Formula  Space group  System  Functional  Remark  Result
glassy Mg0.59Si0.34La0.07O1.375  -  -  an ML model of a learned potential  -  density 3.15 g/cm³
La10MgCuBi3S21  P-1, #2  -  ML-r2SCAN+rVV10  without LO-TO splitting  highest zone-center phonon 336 cm⁻¹
MgCdO2  Cm, #8  bromine incorporated on the oxygen sublattice (Br_O), under the most favorable growth conditions for the defect  ML-r2SCAN with HSE06 band edges  further charges may be stable  formation energy with Fermi level in mid gap -0.08 eV
Hf2Ga on a ZnO(0001) substrate  -  -  ML-r²SCAN  -  interface energy -5.48 J/m²
NaGeB3  Pnnm  B on Ge's site  ML-DD-RSH-CAM  further charges may be stable  transition level above valence band (+1/0) 0.36 eV
HgZnTe2 (001)  Cm, #8  from the bulk band edges  ML-r2SCAN+rVV10  -  ionization energy 4.98 eV
amorphous SiO2/HfO2 with a mixed-oxide dipole layer (50% Nb, 50% Tm)  -  -  ML-r²SCAN  a learned potential made the glass; this method failed a lab check; the HfO2 is largely crystalline  threshold shift -0.078 V
C49-TiSi2 on a β-Ga2O3(010) substrate  -  -  ML-r2SCAN with HSE06 band edges  this method failed a lab check  electron barrier 0.17 eV
YbBr2 (100)  Pnnm, #58  -  ML-r²SCAN  -  surface energy 0.30 J/m²
glassy Ga16Ge26S27Sb31  -  -  ML-r2SCAN+rVV10  a learned potential made the glass  Young's modulus 46.6 GPa
orthorhombic TiP2S6(110) grown on tetragonal TeO2(100)  -  -  ML-r2SCAN+rVV10 with HSE06 band edges  -  valence offset (film less substrate) -0.03 eV
Na(110)/ZnO(11−20) stack  -  -  ML-r2SCAN+rVV10 with HSE06 band edges  -  electron barrier -0.41 eV